Machine-learning estimates for possibly hypothetical materials (not simulated directly):

compound & symmetry & system & method & remark & result \\
\hline
Bi$_{2}$SO$_{10}$Te$_{2}$ & C2/c & - & ML-r²SCAN+rVV10 & - & compression modulus 41.1 GPa \\
Fm-3m Ag(111) on Fm-3m RbI(100) & - & - & ML-r²SCAN+rVV10 & this method failed a lab check & work of separation W$_{sep}$ 0.39 J/m2 \\
SiO$_{2}$(10$\bar{1}$1) (P3$_{2}$21) covered by CuGaSe$_{2}$(110) (I$\bar{4}$2d), fit 2 & - & - & ML-r²SCAN+rVV10 & this method failed a lab check & work of separation W$_{sep}$ 1.41 J/m2 \\
Pt(001) on Y2Si2O7(110) (thortveitite structure) & - & - & ML-r²SCAN+rVV10 & this method failed a lab check & work of separation W$_{sep}$ 1.20 J/m2 \\
Mg(0001) on CaZrO3(001) (orthorhombic perovskite structure) & - & - & ML-r²SCAN+rVV10 with HSE06 band edges & - & Schottky barrier height for electrons 0.90 eV \\
Pb$_{6}$Y$_{4}$Se$_{9}$S$_{3}$ & R3m & - & ML-HSE06 & - & predicted energy band gap 1.53 eV \\
amorphous Al70Ba25Fe5 oxynitride with 15% N & - & - & ML-r²SCAN with HSE06's shift & a learned potential made the glass; this method failed a lab check & predicted optical gap E$_{opt}$ from Tauc extrapolation 4.39 eV \\
K(110)/CaF$_{2}$(111) (fluorite type) stack & - & - & ML-r²SCAN+rVV10 with HSE06 band edges & - & Schottky barrier height for electrons 1.55 eV \\
Ir (iridium) & P6$_{3}$/mmc & Nb in dilute solid solution & ML-r2SCAN & - & E$_{sol}$ relative to the pure solute element -2.20 eV \\
HoLiC$_{4}$O$_{8}$ & Pnma & - & ML-r2SCAN & - & compression modulus 51.4 GPa \\
Ta$_{2}$Mg$_{4}$O$_{9}$(0001) surface & P$\bar{3}$c1 & - & an ML model of the study of adsorption in HSE06+D4 (starting from r²SCAN's structures) & - & OH adsorption energy (HSE06+D4) 2.05 eV \\
V(110)/YPO$_{4}$(100) (zircon type) stack & - & - & ML-r²SCAN+rVV10 with HSE06 band edges & - & Schottky barrier height for electrons 3.11 eV \\
TaGaCd$_{2}$O$_{6}$ & I4/m & Si$_{Ga}$ & ML-DD-RSH-CAM & further charges may be stable & donor level (1+/0) above E$_{v}$ 4.93 eV \\
Ba2Cu2AmNbO8 & P4/mmm & - & ML-r²SCAN+U and HSE06 & - & static dielectric constant 33.7 \\
amorphous 43.7Ga$_{2}$O$_{3}$-15.1In$_{2}$O$_{3}$-27TiO$_{2}$-14.3TeO$_{2}$ (mol%) & - & - & ML-r²SCAN+rVV10 & a learned potential made the glass & formation energy E$_{f}$ -2.16 eV atom⁻¹ \\
amorphous Al41Y36Hf23 oxide & - & - & ML-r2SCAN & a learned potential made the glass & static dielectric constant 14.9 \\
RbY2InS4 & P-6m2 & - & ML-r²SCAN+rVV10 & - & E$_{form}$ -1.91 eV atom⁻¹ \\
B$_{5}$C$_{2}$ & C2/m & - & ML-HSE06 & - & predicted energy band gap 3.19 eV \\
Si$_{0.9}$Ga$_{0.1}$O$_{1.67}$N$_{0.19}$ on top of SiGe$_{3}$ & - & - & ML-r²SCAN with hybrid band edges & a learned potential made the glass; this method failed a lab check & conduction-band offset (insulator minus the semiconductor) 3.41 eV \\
interface between Ta$_{2}$B and SiGe(110) & - & - & ML-r²SCAN with HSE06 band edges & this method failed a lab check & Schottky barrier height for electrons 0.56 eV \\
GaAsP (50% P)/AlGaP (37.5% Al), strained to GaAs (001) & - & - & ML-HSE06+SOC & this method failed a lab check & valence-band offset (first layer minus the second layer) 0.37 eV \\
TiVIrAl & F-43m & - & ML-r2SCAN & - & m$_{h}$ 0.49 m₀ \\
ZnSr$_{3}$O$_{4}$ & P1 & Zn$_{i}$, in the growth that favours it most & ML-r²SCAN with HSE06 band edges & further charges may be stable & defect formation enthalpy with the Fermi energy at midgap 1.48 eV \\
CoSr$_{2}$Si$_{2}$O$_{7}$ & C2/c & at 300 K & ML-r²SCAN+U & - & phonon thermal conductivity of the isotopically pure crystal 2.49 W/(m K) \\
Ti$_{4}$GaSbO$_{12}$ & Immm & O$_{i}$, in the growth that favours it most & ML-r²SCAN with HSE06 band edges & further charges may be stable & defect formation enthalpy with the Fermi energy at midgap 3.02 eV \\
amorphous Zn53Mg21Ga20Sn6 oxide & - & - & ML-r²SCAN+rVV10 & a learned potential made the glass & formation energy E$_{f}$ -1.93 eV atom⁻¹ \\
Au(NO$_{2}$)(NO$_{3}$)$_{4}$ (nitronium tetranitratoaurate) & P2$_{1}$/c & - & ML-r²SCAN+rVV10 & - & electron effective mass m* 15.9 m₀ \\
Ta$_{7}$Co$_{6}$LuO$_{22}$ & C2 & - & ML-PBEsol & - & modulus of rigidity (G) 65 GPa \\
Ga$_{12}$In$_{2}$CdTe$_{21}$ & Cm & - & ML-HSE06 & - & predicted energy band gap 1.02 eV \\
In$_{2}$Mg$_{3}$Ho$_{6}$S$_{15}$ & P$\bar{3}$m1 & Ga$_{S}$, in the growth that favours it most & ML-r²SCAN+rVV10 with HSE06 band edges & further charges may be stable & defect formation enthalpy with the Fermi energy at midgap 2.70 eV \\
amorphous 52.7Al$_{2}$O$_{3}$-47.3MgO (mol%) & - & - & ML-r²SCAN with HSE06's shift & a learned potential made the glass; this method failed a lab check & predicted optical gap E$_{opt}$ from Tauc extrapolation 5.09 eV \\
AgNiSr$_{4}$ & C2/c & - & ML-r2SCAN & - & plasma energy ħω_p 2.32 eV \\